According to ML-r²SCAN, Ba8Pt8MoTe7O48 (P312, #149) has a G-modulus of 40 GPa.